Neural-network predictions for possibly hypothetical materials.

TiGe [Cmcm]
functional: ML-r2SCAN
Debye temperature: 433 K

BeMgGeAsP$_{2}$ [P2$_{1}$/m]
functional: ML-r2SCAN
Debye temperature: 397 K

GaPdSi [F$\bar{4}$3m]
functional: ML-r2SCAN
Debye temperature: 236 K

Rh$_{4}$PdZr$_{2}$B$_{4}$ [P$\bar{3}$m1]
functional: ML-r2SCAN
Debye temperature: 469 K

Sn$_{4}$Fe$_{2}$Ba$_{3}$O$_{14}$ [Cm]
functional: ML-r²SCAN+U
Debye temperature: 418 K

Zn$_{5}$CuY$_{4}$ [P4/mmm]
functional: ML-r2SCAN
Debye temperature: 298 K

BaRh$_{2}$AsBi [I4mm]
functional: ML-r2SCAN
Debye temperature: 213 K

Pt$_{5}$HPd [P4/mmm]
functional: ML-r2SCAN
Debye temperature: 246 K